ML-r2SCAN predicts that BiSb3Te2Pd18 (P4/mmm) has a predicted band gap of 0.0 eV.
ML-r2SCAN+rVV10 predicts that La(111) on top of B-ended aluminium diboride-structured VB$_{2}$(0001) (remark: this method failed a lab check) has a work of separation of 4.1 J/m².
ML-r2SCAN gives the interchange of one As atom and one Si atom in monoclinic NaSi$_{2}$As$_{3}$ (#9) (charge: 0) an energy to exchange two nearby atoms of 1.3 eV.
ML-r2SCAN gives W–Si–O glass (19.8 at.% W, 7 at.% Si and 73.3 at.% O) (remark: a learned potential made the glass) a static dielectric constant of 9.
ML-r2SCAN+rVV10 with HSE06 band edges gives Fm-3m Cu(110) on Fm-3m CaO(100) (remark: this method failed a lab check) an electron barrier of 2.1 eV.
ML-r2SCAN+rVV10 with HSE06 band edges gives DyH$_{2}$(110) (Fm$\bar{3}$m) on top of In$_{2}$Se$_{3}$(010) (Pbcn) (remark: this method failed a lab check; 4f levels left out) an electron barrier of -0.4 eV.
ML-RPBE gives the cubic AgAl$_{2}$(311) surface (#225) an adsorption energy of Cl by RPBE of -1.4 eV.
ML-r2SCAN+rVV10 gives Re(0001) on top of SiO$_{2}$(100) (rutile type) (remark: this method failed a lab check) a work of separation of 0.6 J/m².